Properties predicted by machine learning for known or invented materials (not calculations):

[ML-r2SCAN] Cu3GeS5V (P1): ε_∞ (r2SCAN) = 10.8